Surrogate-model predictions for real and hypothetical materials (not first-principles results)

ordered Ba0.5Sr0.5O2 (P-1, No. 2) by ML-r2SCAN => rate of change of the band gap with pressure 20 meV/GPa
SnGe2I6 (Fdd2, No. 43) by ML-r2SCAN+rVV10 shifted to the HSE06 gap => Δn (long-wavelength limit) 0.079
Mn5ZrSi3 (P4/mmm, No. 123) by ML-r2SCAN => cohesive energy of the solid 4.42 eV/atom
Gd3Ba6Ge3O16 (Pmn21, No. 31) by ML-r2SCAN => phonon free energy at 50 K 51.4 meV per atom
Ga2Ni9Ru (P4/mmm, No. 123) by ML-r2SCAN => B/G 2.20
Ag3ZnAl2 (Pmmn) by ML-r2SCAN => (ρλ)_max (worst transport axis) 15.1 ×10⁻¹⁶ Ω m²
NaGaP2I12 (P-6) by ML-r2SCAN+rVV10 => Young's modulus 9.9 GPa
Co3BaGe2 (P63/mmc, No. 194) by ML-r2SCAN => ε2^inter(1.5 eV) 18.0
In2Al2LaAcSr2 (P4/nmm, No. 129) by ML-r2SCAN => reflectivity (650 nm) 60.7 %
Mn4Fe3Ti (Pmmm, No. 47) by ML-r2SCAN => reflectivity (450 nm) 53.2 %
IrMg2NiO6 (P21/c, No. 14) by ML-r2SCAN => energy span of the magnon dispersion 113 meV
Ni7Ca3B2 (R-3m, No. 166), (10-17)-oriented surface by ML-r2SCAN => direction-averaged surface stress (tensile positive) 1.61 N/m
B12H10O2 (P21/c) by ML-r2SCAN+rVV10 shifted to the HSE06 gap => Δn (long-wavelength limit) 0.107
Pt4LaSb2 (P42/mnm, No. 136) by ML-r2SCAN => reflectivity (650 nm) 51.8 %
Ga2Ba2O (Immm, No. 71) by ML-r2SCAN => ε2^inter(0.75 eV) 12.5
ZnYAsO (P4/nmm, No. 129), F_O, in the growth that favours it most by ML-r2SCAN with HSE06 band edges (remark: further charges may be stable) => formation energy in the -1 charge state with the Fermi level at the valence band maximum 2.98 eV
ZnGaAlSe4 (I-4) by ML-r2SCAN => absolute hydrostatic piezoelectric constant dh 0.02 pC/N
BiCsY2O6 (R3, No. 146) by ML-r2SCAN + SOC => VB spin-splitting coefficient α 0.1004 eV Å
GaZn2AgSe4 (I-42m, No. 121), Cu_Zn, in the growth that favours it most by ML-r2SCAN with HSE06 band edges (remark: further charges may be stable) => formation energy in the -1 charge state with the Fermi level at the valence band maximum 1.13 eV
Ra2YNbS6 (Fm-3m) by ML-r2SCAN => predicted band-gap deformation potential dE_g/d ln V 0.68 eV
β1-Mg3Nd by ML-r2SCAN => density of states at the Fermi energy 0.419 per eV per atom
BaBe2V2O8 (P-3m1, No. 164) by ML-r2SCAN shifted to the HSE06 gap => n(E ⊥ c) at 589 nm 1.97
Bi4ZnSe7 (P-3m1) by ML-r2SCAN+rVV10 => predicted aV (lowest direct gap) 3.87 eV
Bi5ZnCa8 (I-4, No. 82) by ML-r2SCAN+rVV10 => Debye characteristic temperature 208 K
HfTiPd (P4/nmm) by ML-r2SCAN => ε2^inter(0.5 eV) 41.1
Li2AlRhS4 (P21) by ML-r2SCAN => density-of-states mass md* for holes 3.9 mₑ
Mg8SbSn2 (Immm, No. 71) by ML-r2SCAN => lowest plasmon energy 12.4 eV
As4SnS7 (P-3m1, No. 164) by ML-r2SCAN+rVV10 => elastic constant C12 36 GPa
USrO4 (I41/a, No. 88), H_i, in the growth that favours it most by ML-r2SCAN with HSE06 band edges (remark: further charges may be stable) => formation energy in the +1 charge state with the Fermi level at the valence band maximum -1.95 eV
BeCd3H8 (P42/mnm) by ML-r2SCAN => transverse elastic wave velocity vt 2.19 km s⁻¹
Bi2NiMg4O8 (Cm, No. 8), at 300 K by ML-r2SCAN+U => isochoric volumetric heat capacity 2.62 MJ/(m³ K)
Cr3Fe2Mn (P4/mmm, No. 123) by ML-r2SCAN => ρ0λ product 14.4 ×10⁻¹⁶ Ω m²